Surrogate-model predictions

* bixbyite In2O3 in Ia-3, complex of substitutional Ca on the In sublattice and Ti on the In site: estimated HSE06 binding energy associated with Ca_In(0) + Ti_In(+1) → Ca_In–Ti_In(+1) 0.33 eV
* 4H-SiC, extra, interstitial H atom beside Ag on the C site: surrogate HSE06 binding energy (positive if they attract) (Ag_C(-1) + H_i(+1) → Ag_C–H_i(0)) 2.13 eV
* monoclinic HfO2, complex of a vacant O site and interstitial N: ML-HSE06 neutral binding energy 3.41 eV
* alpha-Al2O3 in R-3c, vacant O site next to interstitial Cu: ML-HSE06 complex binding energy, v_O(-2) + Cu_i(-1) → v_O–Cu_i(-3) 2.46 eV